Output of a DFT surrogate for known or invented materials (not calculations).

We ran ML-r2SCAN on the (111) Rh2 Y5 surface (space group No. 15) and found that its work function Φ is 2.8 eV.

We ran ML-r2SCAN on Al4 Co1 La1 Zn2 (space group No. 166) and found that its bulk modulus is 87 GPa.

When the Hg0.125Cd0.875S0.125Te0.875/HgxMg1−xTe (x = 0.5625) heterojunction, (001) orientation, at the in-plane lattice constant of CdTe is calculated with ML-HSE06 with spin–orbit coupling (remark: this method failed a lab check), the ΔEc (Hg0.5625Mg0.4375Te relative to Hg0.125Cd0.875S0.125Te0.875) is 0.0 eV.

We ran ML-r2SCAN+rVV10 with HSE06 band edges on CuZn(110) on top of CaSnO3(001) and found that its Ec − EF at the interface is 0.7 eV.

We ran ML-r2SCAN on amorphous In11Sb89 (remark: a learned potential made the glass) and found that its DC dielectric constant is 35.

We ran ML-r2SCAN+U+rVV10 on Cl6 Fr4 Mn1 (space group No. 83) and found that its conduction-band effective mass is 0.4 m0.

When amorphous Sb54Co46 oxide is calculated with ML-r2SCAN+rVV10 (remark: a learned potential made the glass), the mass density is 5.8 g cm⁻³.

When S migration by the vacancy mechanism in ZnCd3S4 (space group Cc) (charge: -2, path: the easiest) is calculated with ML-r2SCAN+rVV10 on a learned potential's paths, the migration barrier Em is 1.2 eV.

We ran ML-r2SCAN on Ag1 Ga1 Hf1 S4 (space group No. 74) (at a temperature of 300 K) and found that its monoisotopic lattice thermal conductivity is 1.6 W m⁻¹ K⁻¹.

We ran ML-r2SCAN+rVV10 on the Ta(111)/BiOBr monolayer junction and found that its unrelaxed work of adhesion is 0.8 J m⁻².

We ran ML-r2SCAN+rVV10 with HSE06 band edges on Mo(110) on top of LaGaO3(010) and found that its Ec − EF at the interface is 2.1 eV.

When melt-quenched amorphous Si0.66Sc0.24Ta0.05Y0.05O1.88 is calculated with ML-HSE06 (remark: a learned potential made the glass), the estimated band gap (tail states included) is 5.6 eV.